Ag3GaS3 [I-42m]; ML-r²SCAN + spin-orbit coupling; valence-band spin-splitting coefficient α 0.1309 eV Å
TlAg2P4S3Br3 [No. 18]; ML-r²SCAN + spin-orbit coupling; valence-band spin-splitting coefficient α 0.0958 eV Å
Lu4Sc2Ti3Cd3O18 [No. 14]; ML-r²SCAN + spin-orbit coupling; valence-band spin-splitting coefficient α 0.0000 eV Å
Li3OCl [P63/mmc]; ML-r²SCAN + spin-orbit coupling; valence-band spin-splitting coefficient α 0.0000 eV Å
RbBa6Sn4As3O7 [I4/mcm]; ML-r²SCAN + spin-orbit coupling; valence-band spin-splitting coefficient α 0.0000 eV Å
Sr5As2OS [No. 69]; ML-r²SCAN + spin-orbit coupling; valence-band spin-splitting coefficient α 0.0000 eV Å
B2TeO6 [No. 14]; ML-r²SCAN + spin-orbit coupling; valence-band spin-splitting coefficient α 0.0000 eV Å
Li2PbIn2O6 [C2/m]; ML-r²SCAN + spin-orbit coupling; valence-band spin-splitting coefficient α 0.0000 eV Å
LiCeBrF4 [No. 12]; ML-r²SCAN + spin-orbit coupling; valence-band spin-splitting coefficient α 0.0000 eV Å
Zn2SeO4 [No. 19]; ML-r²SCAN + spin-orbit coupling; valence-band spin-splitting coefficient α 0.0770 eV Å
Cs4KH5 [No. 166]; ML-r²SCAN + spin-orbit coupling; valence-band spin-splitting coefficient α 0.0000 eV Å
Li4PoO4 [No. 63]; ML-r²SCAN + spin-orbit coupling; valence-band spin-splitting coefficient α 0.0000 eV Å